Y$_2$MnRu$_5$B$_2$ (space group P4/mbm, No. 127), (Mn_Ru + Ru_Mn) defect complex, charge: 0 by ML-DFT-r2SCAN -> formation energy of a close antisite pair 0.38 eV